VCu3Se4 (space group Fmm2) / ML-r2SCAN meta-GGA / Eb (electron polaron): 6 meV
SbV3O9 (space group P2_1/c) / ML-r2SCAN meta-GGA / Eb (electron polaron): 252 meV
Bi3SmO6 (space group Ia-3) / ML-r2SCAN meta-GGA / Eb (electron polaron): 119 meV
Ga6Ta4Sr4SeO22 (space group P-1) / ML-r2SCAN meta-GGA / Eb (electron polaron): 199 meV